# Machine-learning estimates (not first-principles results)

* InGaAs2 with an a-Sm0.7B0.3O1.5 overlayer: ML-r2SCAN with hybrid band edges (remark: a learned potential made the glass; this method failed a lab check; 4f levels left out) conduction-band offset ΔEc (Sm0.7B0.3O1.5 minus InGaAs2) 3.0 eV
* WSbAsSe2 (P312), Si on Sb's site: ML-r2SCAN with HSE06 band edges (remark: further charges may be stable) (0/1-) level relative to the valence band maximum 0.2 eV
* Au6 Be2 Cd2 S16 Si3 Zn3 (P-42c, No. 112): ML-r2SCAN+rVV10 effective mass (holes) 1.1 m_0
* Mo1 O2 V1 (R-3m, No. 166): ML-DFT-r2SCAN estimated bandgap energy 0.0 eV